Estimates, from a fitted model

# ML-estimated bandgap [eV]; ML-estimated bulk modulus [GPa]
LiCSN: 5.3, 14.8
PPbTe3: 0.79, 28.2
GdTa2TlO8: 3.8, 164
Sr9Ce2Mn7O27: 2.3, 133
MnRuO4: 0.34, 214
SrCo0.9Mn0.1O3: 0.73, 132
AlSiS3 (P-31m, trigonal): 3.4, 41.5
Cs20SiSn3P12: 1.2, 16.7
BeAg2SnSe4: 1.6, 52
La2O2Sn2OS2: 1.9, 56
Au0.8Al0.2I: 2.5, 18.6
CsZrReNiO6: 1.2, 96
Yb3As5O12: 2.8, 58
HfV2Sb2Se10: 0.58, 36.4
Na0.05Ag0.95SSi4: 1.1, 72
Li2NiO4Si: 4.6, 102